Estimates, from a fitted model

# ML-estimated formation energy [eV per atom]
Zr5C3 -0.93
ErCoAs2 -0.87
Cs4CdBr6 -1.86
Nb2Se5 -0.81
GdCo3 -0.20
Ni7C3 0.07
TbSCl -2.48
TbS2 -1.97
orthorhombic La0.96Ce0.04Os2Al9.74 (Cmcm) -0.44
GaCu3 -0.13
V3.65Si0.35 -0.19
ErNdP2 -1.71
CeSiCo4 (P6/mmm) -0.42
SrEu2O4 -3.34
LiNiSi2 -0.39
Al2SiS5 -1.17
Y3MgF11 -4.33
ClRuTe -0.59
Ag2PtO3 -0.39
ordered NdTe2.5S6.5 -0.59
K6YPd3OF13 -2.67
LiAl0.97Fe0.03GeO4 -2.62
ordered Rb0.5Na0.5Br -1.95
BaSn2Te5 -0.68